# ML estimates for possibly hypothetical materials (not first-principles results)

Within ML-HSE06, N on the W site (NW) in YScW$_2$N$_6$ (space group C2/c, #15) (remark: further charges may be stable) is found to have a trap level E$_t$ − E$_v$ (1+/0) of 1.34 eV.